Calculated results with some random noise added

rock-salt MgO, Zn_int^+2 by approximate r2SCAN => long-range migration barrier (in all three dimensions) 0.71 eV
rhombohedral LaAlO3, single Mg atom replacing Al and a single La vacancy on neighbouring sites by approximate HSE06 (remark: the host may rearrange around Mg_Al–v_La(+1); a lower state of Mg_Al–v_La(+1) may be missing; the host may rearrange around Mg_Al–v_La(0)) => position of the +1/0 level above the VBM 0.58 eV